A fitted model's guesses:

Q: What does ML-r2SCAN with HSE06 band edges give for a NiAs2/InGaAs2(110) Schottky junction (remark: this method failed a lab check)?
A: The Schottky barrier height for electrons is 0.05 eV.

Task: estimate the ML-r2SCAN meta-GGA result for SrPd5Sn3 (Cmcm).
Answer: electrical resistivity at 300 K 41.9 μΩ cm

Task: estimate the ML-r2SCAN meta-GGA result for a PrBr3(111) slab (Fm-3m) (remark: 4f levels left out).
Answer: valence band maximum below the vacuum level 7.44 eV

Q: What does ML-r2SCAN+rVV10 give for amorphous Al–La–O (29.6 at.% Al, 10.4 at.% La and 60 at.% O) (remark: a learned potential made the glass)?
A: The mass density (ρ) is 4.18 g/cc.

Task: estimate the ML-r2SCAN meta-GGA result for Ca2CoCrAsO3 (Fdd2).
Answer: effective hole mass 1.38 m_0

Task: estimate the ML-RPBE result for a Ca2Au6Sb(10-10) slab (P-3).
Answer: energy of hydrogen adsorption with the revised Perdew–Burke–Ernzerhof (RPBE) functional 0.10 eV

Task: estimate the ML-r2SCAN+rVV10 with HSE06 band edges result for monolayer SnS on TiTe2 (remark: this method failed a lab check).
Answer: Schottky barrier height for electrons 1.72 eV

Task: estimate the ML-HSE06+SOC result for GaSb/In0.125Ga0.875As0.125Sb0.875, strained to GaSb (110) (remark: this method failed a lab check).
Answer: VBM of GaSb relative to In0.125Ga0.875As0.125Sb0.875 0.04 eV

Task: estimate the ML-r2SCAN+rVV10 with HSE06 band edges result for the ferroelectric orthorhombic ZrO2(100)/ScCl3(0001) interface.
Answer: VBM of ZrO2 relative to ScCl3 0.64 eV

Task: estimate the ML-r2SCAN+rVV10 result for amorphous Si–P–Y–O (24.4 at.% Si, 5.3 at.% P, 3.3 at.% Y and 67 at.% O) (remark: a learned potential made the glass).
Answer: mass density (ρ) 2.54 g/cc

Task: estimate the ML-r2SCAN+rVV10 with HSE06 band edges result for the RuAl2(101)/BiInO3(110) interface.
Answer: VBM of RuAl2 relative to BiInO3 2.70 eV

Task: estimate the ML-r2SCAN meta-GGA result for Na3ErY2(As2S6)3 (P21).
Answer: electronic contribution to the dielectric constant from r2SCAN 5.62

Q: What does ML-r2SCAN+rVV10 give for Rb3Li9TaSe12S4 (Pnma)?
A: The effective hole mass is 3.8 m_0.

Q: What does ML-r2SCAN meta-GGA give for a neutral Zn vacancy in BaCa4Zn5 (P4/mmm) (Zn-rich)?
A: The E_form is 0.48 eV.

Task: estimate the ML-r2SCAN+rVV10 result for the YSi(111) (CrB type)/Ag(001) interface (remark: this method failed a lab check).
Answer: interfacial work of separation 1.89 J/m^2

Q: What does ML-r2SCAN meta-GGA give for a NbWHg2(221) slab (Fm-3m)?
A: The surface energy per unit area is 0.87 J/m^2.